Estimated by a model fitted to DFT

Q: What does ML-predicted r2SCAN+rVV10 give for cubic CuBr(110) covered by cubic AuZn(111) (remark: this method failed a lab check: work of separation)?
A: The work of separation is 0.8 J/m².

Q: What does ML-predicted r2SCAN+rVV10 give for tetragonal IrO2(110) covered by cubic LaPb3(110)?
A: The work of separation is 3 J/m².

Task: estimate the ML-predicted r2SCAN+rVV10 result for tetragonal CuGaS2(110) covered by orthorhombic DyCl3(001).
Answer: work of separation 0.2 J/m²

Task: estimate the ML-predicted r2SCAN+rVV10 result for Pnma PtSi(100) on I4/mmm In(101).
Answer: work of separation 1.9 J/m²